# Predictions of a model fitted to DFT for real and hypothetical materials (not simulated directly)

Y3Ag6Sn3Bi8Te6Rh9 (space group P-6)
functional: ML-hybrid DFT (HSE06)
estimated band gap in the presence of spin-orbit coupling: 0.1 eV

MnCuZnP2 (space group Pmc21)
functional: ML-r2SCAN+rVV10
estimated band gap in the presence of spin-orbit coupling: 0.0 eV

K₃Rb₃BaBr₈ (space group Cm)
functional: ML-hybrid DFT (HSE06)
estimated band gap in the presence of spin-orbit coupling: 5.4 eV

Sn4Al2Sb2Se3 (space group P63/mmc)
functional: ML-hybrid DFT (HSE06)
estimated band gap in the presence of spin-orbit coupling: 0.3 eV

Sr₂ZnPt₇P₃ (space group C2/m)
functional: ML-DFT (r2SCAN)
estimated band gap in the presence of spin-orbit coupling: 0.0 eV

Ti(SeO₃)₂ (space group Pa3̄)
functional: ML-hybrid DFT (HSE06)
estimated band gap in the presence of spin-orbit coupling: 4.1 eV

SrLaPr₂H₆F₅ (space group P1̄)
functional: ML-hybrid DFT (HSE06)
remark: 4f levels left out
estimated band gap in the presence of spin-orbit coupling: 3.9 eV

Ac₂SnBr₂ (space group P3̄m1)
functional: ML-hybrid DFT (HSE06)
estimated band gap in the presence of spin-orbit coupling: 0.7 eV